ML estimates for possibly hypothetical materials

Task: estimate the ML-r2SCAN+rVV10 with HSE06 band edges result for I4/mmm Bi2O2Se(101) on I-42d CuPN2(100), fit 3.
Answer: valence offset (film less substrate) -0.18 eV

Task: estimate the ML-r2SCAN+rVV10 with HSE06 band edges result for a film of CsICl₂ (011̄2) [R3̄m] on CuInS₂ (101) [I4̄2d].
Answer: valence offset (film less substrate) -1.42 eV